| Formula | Symmetry | Method | Remark | top zone-centre optical mode [cm^-1] |
|---|---|---|---|---|
| PdS | P4_2/mmc, tetragonal | ML-r²SCAN | without LO-TO splitting | 410 |
| W2TmKO8 | C2/c, monoclinic | ML-r²SCAN | without LO-TO splitting | 943 |
| Hf3Sc2C4 | P-3m1, trigonal | ML-r²SCAN | without LO-TO splitting | 641 |
| Cd2SeI2 | Cmc2_1, orthorhombic | ML-r²SCAN | without LO-TO splitting | 203 |